# Approximate values from a learned model for materials that may not exist (not first-principles results)

[ML-HSE06] a-SiAlTaOx (Si:Al:Ta = 81:13:6) (remark: a learned potential made the glass): estimated energy gap including band tails = 5.5 eV